Estimates, from a fitted model

# ML-estimated ε_∞; ML-estimated static dielectric constant; ML-estimated melting point T_m [K]
BiF11GaSb | 2.39, 9, 708
PbZr$_{0.61}$Ti$_{0.39}$O$_3$ | 5.7, 230, 1511
CsGa$_3$O$_5$ | 3.06, 9, 1602
Mg$_{0.88}$Fe$_{0.12}$O | 3.18, 11, 2226
GeC | 7.3, 10, 2030
LaV2HO7 | 3.92, 12, 1155
Dy$_{1.75}$Eu$_{0.25}$O$_3$ | 3.63, 14, 2525
Ir$_{0.87}$Ru$_{0.13}$Br$_3$ | 5.7, 5.9, 679
H$_3$NaS$_2$O$_8$ (#15) | 2.23, 5.3, 532
In$_{0.13}$Ga$_{0.23}$B$_{0.64}$As$_{0.1}$N$_{0.9}$ (#186) | 5.2, 11, 1649
Cd$_2$SrSe$_4$ (#227) | 6.6, 14, 1157
Ba$_2$VClO$_4$ | 3.28, 10, 1704
Ta$_2$CoS$_5$ | 20.3, 27, 1527
C$_{0.64}$In$_{0.117}$Sn$_{0.013}$Ga$_{0.23}$N | 3.39, 7.4, 856
TlCl3 | 3.59, 9, 437
Cr$_2$CdTe$_4$ | 10.4, 13, 1277
RbCo(TeO$_4$)$_2$ | 3.49, 9, 1268
Ba$_2$Sr(PO$_4$)$_2$ | 3.02, 13, 1814
NdGaSe$_3$ | 7.6, 17, 1325
AsCl$_5$ | 3.38, 4.6, 248
CaTe$_{0.8}$S$_{0.2}$ (#225) | 5.6, 11, 2124
BrCl | 4.34, 4.0, 219
HgS$_{0.96}$Se$_{0.04}$ (#216) | 9.0, 25, 1024
LaMgAsO | 7.2, 20, 2002
BaV2FeO7 | 4.34, 14, 1432
As$_4$O$_7$ (#14) | 3.56, 8, 608
Cr$_4$ErNaO$_8$ | 4.52, 13, 2220
V$_4$SiSe$_8$ | 12.0, 13, 1465
Fe3Co3H4O11 | 5.2, 14, 1254
La$_3$Hg$_2$Br$_{11}$ | 4.11, 12, 831
Cs$_4$NaCd$_2$I$_9$ | 3.26, 6.4, 734
CeC6N9 | 3.20, 6.1, 801